Machine-learning estimates, not calculations

Within ML-predicted HSE06 hybrid DFT, F at an interstitial site paired with a Re-for-C substitution in 3C-silicon carbide [F-43m] (remark: shallow levels aren't counted) is found to have an ε(+/0) − E_v of 1.85 eV.